Task: estimate the ML-r²SCAN result for orthorhombic Ag3Cr3Mn17Ni6Sn (space group Imm2).
Answer: crystal binding energy relative to isolated atoms 3.54 eV atom⁻¹

Task: estimate the ML-r²SCAN result for hexagonal LuW2 (space group P6_3/mmc).
Answer: B/G ratio 3.13

Task: estimate the ML-r²SCAN+rVV10 and HSE06 result for rhombohedral MnSSeZn (space group R3m).
Answer: largest longitudinal piezoelectric charge coefficient 2.1 pC/N

Task: estimate the ML-r²SCAN result for tetragonal Bi2CrFe9Gd6Pt3 (space group I4mm).
Answer: E_coh with spin-orbit coupling 4.52 eV atom⁻¹

Q: What does ML-r²SCAN give for hexagonal Al4HNi3P4 (space group P-6)?
A: The Fermi-surface rms average of v_F is 4.85 ×10⁵ m/s.

Q: What does ML-r²SCAN+rVV10 give for trigonal Cu5Ni4 (space group P-3m1)?
A: The modulus of elasticity in tension is 211 GPa.

Task: estimate the ML-r²SCAN result for a neutral missing O atom (v_{O}) in orthorhombic OSbSc2 (space group Pmmn) (under oxygen-rich conditions).
Answer: formation energy of the unrelaxed defect 6.8 eV

Task: estimate the ML-r²SCAN+U result for RbGeVCl6 (space group P1).
Answer: predicted smallest direct gap 1.08 eV

Q: What does ML-r²SCAN+rVV10 give for C14H18Cl2N2Pd (space group P-1)?
A: The E_CB2 − E_CB1 is 0.13 eV.

Task: estimate the ML-r²SCAN result for orthorhombic Cu3O4Ra (space group Cmmm).
Answer: predicted smallest direct gap 0.93 eV

Task: estimate the ML-r²SCAN result for tetragonal TaTiZn2 (space group P4/mmm).
Answer: 633 nm reflectance 49.9 %

Q: What does ML-r²SCAN give for tetragonal Al2CaSr2 (space group P4/mbm)?
A: The resistivity–mean free path product along the best axis is 21.3 ×10⁻¹⁶ Ω m².